## ZnWO4 in P2/c, W and Zn on each other's sites, charge: 0
ML-DFT-r2SCAN results
ΔE for site exchange of a nearby atom pair: 3.58 eV

## Pr5Ru19P12 in P-62m, Ru and P on each other's sites, charge: 0
ML-DFT-r2SCAN results
ΔE for site exchange of a nearby atom pair: 2.42 eV

## LaFe4Si2 in P42/mnm, one lanthanum and one iron atom with their lattice sites swapped, charge: 0
ML-DFT-r2SCAN results
ΔE for site exchange of a nearby atom pair: 3.34 eV

## Co2HfSnO6 in P3, one cobalt and one hafnium atom with their lattice sites swapped, charge: 0
ML-r2SCAN+U results
ΔE for site exchange of a nearby atom pair: 0.91 eV